Cs2Sr7Y2HgAs8 [P63/mmc] (at 300 K) was studied in ML-r2SCAN meta-GGA, where its isotopically pure lattice thermal conductivity equals 1.0 W/(m K).

Within ML-r2SCAN with hybrid band edges, amorphous Hf0.6Lu0.4O1.1N0.47 on GaN (remark: a learned potential made the glass; this method failed a lab check) is found to have an electron barrier of 1.1 eV.

Within ML-r2SCAN+rVV10, amorphous Al50La42B8 oxynitride with 17% N (remark: a learned potential made the glass) is found to have a density of 4.7 g/cm³.

Within ML-r2SCAN+U, the (010) surface of CuTa2O6 [Pbcn] (from the bulk band edges) is found to have an ionization potential of 7.6 eV.

Within ML-r2SCAN meta-GGA, the (100) surface of Sr5O2(VO4)2 [P21] is found to have a surface energy of 0.6 J/m².

Within ML-r2SCAN0, rhombohedral ZnB2O4 [R-3] is found to have a formation energy of -2.4 eV per atom.

Within ML-r2SCAN+U and HSE06, monoclinic Gd4ScFe2Mo5S14O6 [C2] is found to have a static dielectric constant of 18.

tetragonal Bi2WO6 [P42/mnm] was studied in ML-r2SCAN+U, where its hole mass equals 0.9 m_e.

A neutral missing Cu atom in monoclinic HfZr9Cu4O3 [Cm] (Cu-rich conditions) was studied in ML-r2SCAN meta-GGA, where its formation energy equals 1.7 eV.

Within ML-r2SCAN meta-GGA, orthorhombic RbCsMgBr2Cl2 [Pmc21] is found to have a mean lattice thermal conductivity with one isotope of each element at 300 K by the Boltzmann equation in r2SCAN of 0.4 W/(m K).

the AlAs1−xSbx (x = 0.375)–In0.625Al0.375As0.8125P0.1875 heterointerface (substrate: InP(001)) was studied in ML-HSE06 + spin-orbit coupling (remark: this method failed a lab check), where its hole barrier from the first layer into the second equals 0.2 eV.

Within ML-r2SCAN meta-GGA, orthorhombic S3O9 [Pna21] is found to have a static dielectric constant of 4.7.

Na2O2 [P63/mmc] was studied in ML-r2SCAN meta-GGA, where its bulk modulus equals 55 GPa.

Within ML-r2SCAN meta-GGA, LaSc3Ti5O16 [P2] is found to have an electronic permittivity of 5.4.

A Rh substitutional on Y in orthorhombic Y2O3 [Pnma] was studied in ML-r2SCAN with HSE06 band edges (remark: further charges may be stable), where its transition level above valence band (0/-1) equals 2.6 eV.

Within ML-r2SCAN+U, ZnGaGeO5 [P-1] is found to have a mean electron effective mass of 2.0 electron masses.

The (011) facet of monoclinic La2NbAg [P21/c] was studied in ML-r2SCAN+rVV10, where its surface energy equals 1.0 J/m².

cubic Y16CrNi3Ag4 [F-43m] was studied in ML-r2SCAN meta-GGA, where its shear modulus equals 24 GPa.

orthorhombic HfGeF8 [Cccm] was studied in ML-r2SCAN meta-GGA, where its hole mass equals 7 m_e.

Na2SnP2O7 [C2/m] was studied in ML-HSE06 hybrid DFT, where its predicted band gap equals 4.9 eV.

A C substitutional on As in monoclinic Ti2Ir2BiAs [Pm] was studied in ML-HSE06 hybrid DFT (remark: further charges may be stable), where its transition level above valence band (0/-1) equals 0.2 eV.

Within ML-r2SCAN meta-GGA, rhombohedral TlBrF6 [R-3] is found to have a hole mass of 2.4 m_e.

Within ML-r2SCAN meta-GGA, tetragonal GaLiOSe [P4/nmm] is found to have a shear modulus of 28 GPa.

Within ML-r2SCAN+rVV10 with HSE06 band edges, Fd-3m LaNi2(111) on Pnma Sb2S3(101), fit 2 (remark: this method failed a lab check) is found to have an electron barrier of 0.5 eV.